Estimates, from a fitted model

# ML-estimated thermal conductivity [W/(m K)]; ML-estimated Debye temperature [K]; ML-estimated formation enthalpy [eV/at.]; ML-estimated bulk modulus [gigapascals]; ML-estimated highest optical mode frequency [cm⁻¹]
Nd4Sn3O12 3.71 460 -3.0 181 693
CeRbS4 1.38 230 -1.5 33.1 440
MnAsSe3 3.41 190 -0.42 32.6 292
Ba2InBiTe5 0.475 160 -1.1 31.7 175
MnCuS2 5.6 270 -0.63 71 342
Ge3P4 8.7 370 -0.09 52 402
Zn0.34Be0.66Se 10.5 370 -0.9 79 527
Zr3CoAg4F18 0.79 240 -2.9 51 615
CeSbS2O 0.91 260 -1.9 68 481
Al0.92Lu0.08AgO2 5.8 430 -2.2 166 740
Sn3NiP4 15.4 310 -0.20 79 342
Co2Ge0.8Si0.2 9.1 410 -0.22 195 370
Pb0.8Ge0.2S 0.62 180 -0.47 34.3 296
CuBiSe2 0.76 180 -0.31 49.9 190
Si0.06Sn0.94O2 43.8 560 -2.0 214 837
Nb1.99Ti0.01Tl4S11 0.83 160 -0.56 22.9 478